compound	space group	theory	result
MnScInS3	Cmcm, No. 63	ML-r2SCAN+D4	modulus of rigidity (G) 20 GPa
Ta2Nb6ZnCo3Cu4O28	Cm, No. 8	ML-r2SCAN+U	CBM effective mass 6 m0